Within ML-r2SCAN+rVV10 with HSE06 band edges, P-1 Fe3Al2Si3(001) on P63mc InN(11-20) is found to have a valence offset (film less substrate) of 1.24 eV.
vanadium dioxychloride (Pnma) was studied in ML-r2SCAN+rVV10 (remark: without LO-TO splitting), where its highest zone-center phonon equals 1023 cm-1.
ordered BaTe₀.₂₅Se₀.₂₅S₀.₅ (Pc) was studied in ML-r2SCAN+rVV10 (remark: without LO-TO splitting), where its highest zone-center phonon equals 195 cm-1.
Within ML-r2SCAN+rVV10 with HSE06 band edges, the cubic TiW(100) [bcc (100)]/tetragonal AlInAs₂(001) [zincblende (100)] contact (remark: this method failed a lab check) is found to have an electron barrier of 0.59 eV.